Estimated by a model fitted to DFT

Calculations on a film of TaB2 (10-11) on polar orthorhombic ZrO2 (110) with surrogate r2SCAN+rVV10 (remark: this method failed a lab check: work of separation) yield a work of separation (WoS) of 1.55 J m⁻².

With surrogate r2SCAN+rVV10, we obtain for a film of YSi (010) on Sc2Te3 (001) (remark: this method failed a lab check: work of separation) a work of separation (WoS) of 1.11 J m⁻².

Calculations on a film of cubic ZnS (110) on LaTaO4 (100) with surrogate r2SCAN+rVV10 yield a work of separation (WoS) of 0.87 J m⁻².

With surrogate r2SCAN+rVV10, we obtain for a film of Tl2PtCl6 (111) on Ca3GeO (110) a work of separation (WoS) of 2.18 J m⁻².

Calculations on a film of AlN (10-10) on BaPbO3 (110) with surrogate r2SCAN+rVV10 yield a work of separation (WoS) of 2.13 J m⁻².

With surrogate r2SCAN+rVV10, we obtain for a film of NiB (110) on cubic C (110) (remark: this method failed a lab check: work of separation) a work of separation (WoS) of 4.33 J m⁻².

With surrogate r2SCAN+rVV10, we obtain for a film of CrB4 (101) on TiO2 (112) (I4_1/amd) (remark: this method failed a lab check: work of separation) a work of separation (WoS) of 1.99 J m⁻².

With surrogate r2SCAN+rVV10, we obtain for a film of CrSb (0001) on Ta (110) a work of separation (WoS) of 3.25 J m⁻².

With surrogate r2SCAN+rVV10, we obtain for a film of Co3O4 (110) on SiGe (110) a work of separation (WoS) of 2.74 J m⁻².

With surrogate r2SCAN+rVV10, we obtain for a film of RuP2 (101) on rhombohedral CuAlO2 (01-12) a work of separation (WoS) of 1.03 J m⁻².

Calculations on a film of Hf3AlN (001) on ZnIn2Se4 (100) with surrogate r2SCAN+rVV10 (remark: this method failed a lab check: work of separation) yield a work of separation (WoS) of 2.07 J m⁻².

With surrogate r2SCAN+rVV10, we obtain for Os(0001) on HfSi(111) (FeB structure) (remark: this method has passed no lab check, and failed one on pairs that react) an interfacial cleavage energy of 4.16 J m⁻².